{"compound": "rhombohedral O24 P6 Sr1 Zr4", "space_group": "R3̄", "system": "Pm-for-Sr substitution", "method": "ML-HSE06", "remark": "further charges may be stable; 4f levels left out", "transition level above valence band (0/-1) [eV]": 6.0}
{"compound": "orthorhombic barium zinc fluoride (BaZnF₄)", "space_group": "Cmc2₁", "system": "K-for-Ba substitution", "method": "ML-DD-RSH-CAM", "remark": "further charges may be stable", "transition level above valence band (0/-1) [eV]": 2.8}
{"compound": "Al11O15P", "space_group": "P1", "system": "interstitial O", "method": "ML-HSE06", "remark": "further charges may be stable", "transition level above valence band (0/-1) [eV]": 2.3}
{"compound": "Li2W2O7", "space_group": "P-1", "system": "Nb on W's site", "method": "ML-r2SCAN with HSE06 band edges", "remark": "further charges may be stable", "transition level above valence band (0/-1) [eV]": 1.6}
{"compound": "orthorhombic lutetium tungsten oxide (Lu₂WO₆)", "space_group": "P2₁2₁2₁", "system": "O vacancy defect", "method": "ML-HSE06", "remark": "further charges may be stable", "transition level above valence band (0/-1) [eV]": 4.6}
{"compound": "orthorhombic strontium silicide (Sr₂Si)", "space_group": "Pnma", "system": "Au-for-Sr substitution", "method": "ML-DD-RSH-CAM", "remark": "further charges may be stable", "transition level above valence band (0/-1) [eV]": 0.2}
{"compound": "monoclinic barium aluminum oxide (BaAl₂O₄)", "space_group": "P2₁/m", "system": "Al interstitial", "method": "ML-r2SCAN with HSE06 band edges", "remark": "further charges may be stable", "transition level above valence band (0/-1) [eV]": 5.4}
{"compound": "monoclinic ordered Cd₀.₅Zn₀.₅Se", "space_group": "Cm", "system": "C-for-Se substitution", "method": "ML-r2SCAN+rVV10 with HSE06 band edges", "remark": "further charges may be stable", "transition level above valence band (0/-1) [eV]": 0.6}
{"compound": "tetragonal B1 Ga1 P2", "space_group": "I4̄2d", "system": "S-for-P substitution", "method": "ML-HSE06", "remark": "further charges may be stable", "transition level above valence band (0/-1) [eV]": 2.0}
{"compound": "hexagonal Al1 B1 Ba1 F2 O3", "space_group": "P6̄2c", "system": "Co-for-B substitution", "method": "ML-HSE06", "remark": "further charges may be stable", "transition level above valence band (0/-1) [eV]": 3.3}
{"compound": "triclinic zirconium tantalum nitride (ZrTaN₃)", "space_group": "P1", "system": "N interstitial", "method": "ML-r2SCAN with HSE06 band edges", "remark": "further charges may be stable", "transition level above valence band (0/-1) [eV]": 1.4}
{"compound": "Ga8As7P", "space_group": "Pa-3", "system": "In on Ga's site", "method": "ML-DD-RSH-CAM", "remark": "further charges may be stable", "transition level above valence band (0/-1) [eV]": 1.7}